Provenance: each value below was estimated by a machine-learned model emulating the named method, and none was calculated or measured. Some random noise has been added.

Evaluating the binding energy (positive if they attract) (between neutral defects) for substitutional Au on the Ge site adjacent to Ru in an interstitial position (Au_Ge–Ru_i) in zincblende SiGe (ordered arrangement of the alloy atoms) with ML-estimated HSE06 gives 1.7 eV.
Within the ML-estimated HSE06 approximation, the overall binding energy for a cluster of three S and one In substituted next to a vacancy in Si-I (remark: all defects neutral) takes the value about 9.4 eV.
The ML-estimated HSE06 data give the full dissociation energy (cost of separating the cluster into a vacancy and individual dopants, all neutral) for the vacancy-centred BiAs3V cluster in diamond-cubic Ge (Fd-3m) as 6.5 eV.
For the association energy (energy cost of separating the pair) for neutral pair from neutral constituents of the complex formed by a zirconium interstitial and zirconium on the silicon site (Zrᵢ–Zr_Si) in zinc blende SiGe (F4̄3m, cubic, chemically ordered alloy), ML-estimated HSE06 yields 1.92 eV.
The ML-estimated HSE06 number for the interstitial trapping energy of one zinc atom in an interstitial position attached to a complex of one vacancy and one N on adjoining lattice sites in diamond cubic silicon (remark: all defects neutral) is 5.03 eV.
In the case of Pt on Ge's site next to interstitial Ni in diamond-cubic Ge (Fd-3m), the binding energy (neutral pair from neutral constituents, positive = bound) from ML-estimated HSE06 is 1.2 eV.
In this work, the interstitial trapping energy for a single manganese interstitial bound to the vacancy-dopant cluster TeV in Si (remark: all defects neutral) at the ML-estimated HSE06 level is 2.9 eV.
The ML-estimated HSE06 number for the capture energy (drop in energy on adding one neutral interstitial to the neutral cluster) of a single hydrogen interstitial trapped by the Te2V complex in diamond-cubic germanium (Fd-3m) is about 2.3 eV.
System: a vacant site bordered by four P in substitutional positions in diamond cubic Si with the Au_i defect attached (remark: all defects neutral); functional: ML-estimated HSE06; interstitial trapping energy: 4.3 eV.
As for a complex of Cu at an interstitial site and a Br atom occupying a Si lattice site in zinc-blende Si0.5Ge0.5 (F-43m, #216, an ordered alloy), the complex binding energy (neutral pair from neutral constituents, positive = bound) with ML-estimated HSE06 comes out at 1.12 eV.
ML-estimated HSE06 puts the pair binding energy for neutral defects (energy cost of separating the pair) for a complex of an Ag-for-Ge substitution and an interstitial Pd atom (Ag_{Ge}–Pdᵢ) in zincblende Si₀.₅Ge₀.₅ (F4̄3m, No. 216, ordered alloy) at about 1.6 eV.
Estimated stepwise interstitial binding energy for Ge containing one carbon atom in an interstitial position attached to the Ga3V complex (remark: all defects neutral) (ML-estimated HSE06): 5.5 eV.
If ML-estimated HSE06 is used for a dopant-vacancy complex of composition In3SV in diamond-cubic Ge (Fd-3m) (remark: all defects neutral), the resulting cumulative binding energy is 5.6 eV.
Result for an extra chromium atom between lattice sites trapped by the Al4V cluster in diamond-cubic Ge (remark: all defects neutral), ML-estimated HSE06 level, interstitial-to-cluster binding energy: 2.64 eV.
